ML estimates for real and hypothetical materials

* monolayer PtSe2 on TiN(110): ML-r2SCAN+rVV10 work per unit area to rigidly separate the interface 1.72 J/m2
* PtTe/single-layer MoTe₂ junction: ML-r2SCAN+rVV10 work per unit area to rigidly separate the interface 0.35 J/m2
* ZrSiS/single-layer α-In₂Se₃ (tetrahedral In down) junction: ML-r2SCAN+rVV10 work per unit area to rigidly separate the interface 0.29 J/m2
* Pd(100)/single-layer PdSe₂ junction: ML-r2SCAN+rVV10 work per unit area to rigidly separate the interface 1.92 J/m2
* monolayer ZrNCl on Zn(0001): ML-r2SCAN+rVV10 work per unit area to rigidly separate the interface 0.31 J/m2
* HfN(100)/single-layer GaTe junction: ML-r2SCAN+rVV10 work per unit area to rigidly separate the interface 1.22 J/m2
* Sb(0001)/single-layer MoSSe (Se side down) junction: ML-r2SCAN+rVV10 work per unit area to rigidly separate the interface 0.24 J/m2
* monolayer PtS2 on ZrSiTe: ML-r2SCAN+rVV10 work per unit area to rigidly separate the interface 0.27 J/m2
* Pt₃Sn(111)/single-layer MoTe₂ junction: ML-r2SCAN+rVV10 work per unit area to rigidly separate the interface 1.14 J/m2
* TaC(100)/single-layer MoTe₂ junction: ML-r2SCAN+rVV10 work per unit area to rigidly separate the interface 0.81 J/m2
* Zr(0001)/single-layer SnSe₂ junction: ML-r2SCAN+rVV10 work per unit area to rigidly separate the interface 7.11 J/m2
* Rh(100)/single-layer WSSe (Se side down) junction: ML-r2SCAN+rVV10 work per unit area to rigidly separate the interface 1.38 J/m2
* ZrC(100)/single-layer MoS₂ junction: ML-r2SCAN+rVV10 work per unit area to rigidly separate the interface 0.58 J/m2
* ZrSiSe/single-layer PtTe₂ junction: ML-r2SCAN+rVV10 work per unit area to rigidly separate the interface 0.32 J/m2
* Os(101̄0)/single-layer SnSe₂ junction: ML-r2SCAN+rVV10 work per unit area to rigidly separate the interface 5.81 J/m2
* Ta(100)/single-layer GeS junction: ML-r2SCAN+rVV10 work per unit area to rigidly separate the interface 5.67 J/m2